To the reader: each result here is what a machine-learned model estimates the named functional would give, not a calculation or measurement. Some random noise has been added.

In this work, the pairing energy (isolated neutral defects minus neutral pair, positive if bound) for monolayer WS2 containing the Si_W substitutional defect and one B atom adsorbed on the sheet as nearest neighbours at the surrogate HSE06 level is 4.57 eV.
Going by surrogate r2SCAN, the segregation energy per atom (most stable interface position minus a position inside the semiconductor) for As on a host lattice site at the Pd/Si(001) interface (remark: an idealized interface) should be -0.7 eV.
The surrogate r2SCAN prediction for the relaxed separation work (lower of the values for leaving the impurity on the film or on the substrate) of the Li(110)/ZrN(001) (rock salt structure) stack with 1.2e15 H atoms per square centimetre between the layers (remark: not checked against measurements) is 1.61 J/m².
The surrogate HSE06 result for the pairwise binding energy of Ba occupying one Zn site paired with Pd at a site normally held by Zn at nearest-neighbour distance in wurtzite ZnO (remark: all defects neutral) is 1.0 eV.
The binding energy (energy released when two neutral defects form a neutral pair) for bixbyite In2O3 containing interstitial Li and the N-on-O substitution as nearest neighbours, according to surrogate HSE06, is 2.3 eV.
The surrogate HSE06 functional places the capture energy (drop in energy on adding one neutral interstitial to the neutral cluster) for the defect in Si made by adding a single Ru interstitial to a monovacancy with four C substituted in its first shell at 1.6 eV.
Applied to a vacancy decorated with one Mg and two Ga on adjacent substitutional sites in silicon, surrogate HSE06 gives the full dissociation energy (cost of separating the cluster into a vacancy and individual dopants, all neutral) as 5.1 eV.
For the binding energy (separated minus paired, all defects neutral) for monolayer MoS2 with the C_S substitutional defect sitting right next to one Al atom in place of a host Mo atom, the surrogate HSE06 value is 1.58 eV.
For the pair binding energy for the first-neighbour pair formed by the B-on-Ge substitution and the S interstitial in rutile GeO2 (remark: all defects neutral), the surrogate HSE06 value is 4.39 eV.
Based on surrogate r2SCAN+rVV10, the relaxed work of adhesion for corundum-type In2O3(11-20) covered first with H at 9.8 atoms per nm² and then with Pt(111) (remark: this method failed a lab check: a work of adhesion's change between two substrates) is estimated at 1.3 J/m².
With surrogate r2SCAN, the minimum segregation energy (interface minus semiconductor interior, at the most favourable site) for a single N atom replacing Ge at the interface of Ge(110) with an overlayer of Ni3Sn4 (relaxed from COD 2106093) (remark: an idealized interface) is -1.02 eV.
Question: For a dopant-vacancy complex of composition Sb2V in Si after capturing an extra Ag atom between lattice sites, what is the sequential binding energy (energy with which the preformed neutral cluster holds one further neutral interstitial) in surrogate HSE06? Answer: 3.50 eV.
Within surrogate HSE06, the trapping energy (energy released when the neutral cluster binds one more neutral interstitial) for the In3V cluster in germanium with the Al interstitial attached comes to 2.6 eV.
The pair binding energy (neutral charge states, negative if unbound) that surrogate HSE06 assigns to one As atom in place of a host Si atom next to Re at a site normally held by Si in Si (Fd-3m) is about 1.15 eV.
The surrogate HSE06 number for the interstitial detachment energy (cost of moving the added interstitial far from the cluster, all species neutral) of an interstitial Zn atom trapped by a cluster of one N substituted next to a vacancy in germanium is about 4.3 eV.
For reference, the surrogate r2SCAN segregation energy (energy change on moving the dopant from inside the semiconductor to its most stable interface site) for substitutional Mg in the interfacial region of Cr3Ga/Si(001) (remark: an idealized interface) is -3.0 eV.
